{"formula": "tetragonal BeCd₂HgTe₄", "sg": "#121", "case": "vacant tellurium site (Va_Te)", "xc": "ML-r²SCAN with HSE06 band edges", "remark": "further charges may be stable", "transition level above valence band (0/-1) [eV]": 1.31}
{"formula": "GeS", "sg": "R3m", "case": "interstitial Ge", "xc": "ML-DD-RSH-CAM", "remark": "further charges may be stable", "transition level above valence band (0/-1) [eV]": 0.59}
{"formula": "monoclinic strontium aluminum tantalate", "sg": "#14", "case": "vacant oxygen site (Va_O)", "xc": "ML-HSE06", "remark": "further charges may be stable", "transition level above valence band (0/-1) [eV]": 5.10}
{"formula": "tetragonal NOClF₄", "sg": "#108", "case": "copper substitutional on nitrogen (Cu_N)", "xc": "ML-HSE06", "remark": "further charges may be stable", "transition level above valence band (0/-1) [eV]": 2.36}
{"formula": "monoclinic Al₂GaCu₃Se₆", "sg": "#5", "case": "magnesium substitutional on gallium (Mg_Ga)", "xc": "ML-r²SCAN with HSE06 band edges", "remark": "further charges may be stable", "transition level above valence band (0/-1) [eV]": 0.07}
{"formula": "hexagonal boron nitride", "sg": "#194", "case": "beryllium substitutional on boron (Be_B)", "xc": "ML-r²SCAN+rVV10 with HSE06 band edges", "remark": "further charges may be stable", "transition level above valence band (0/-1) [eV]": 1.07}
{"formula": "orthorhombic titanium dioxide", "sg": "#60", "case": "arsenic substitutional on titanium (As_Ti)", "xc": "ML-r²SCAN with HSE06 band edges", "remark": "further charges may be stable", "transition level above valence band (0/-1) [eV]": 3.36}
{"formula": "orthorhombic hafnium trisulfide", "sg": "#63", "case": "nitrogen substitutional on sulfur (N_S)", "xc": "ML-DD-RSH-CAM", "remark": "further charges may be stable", "transition level above valence band (0/-1) [eV]": 1.26}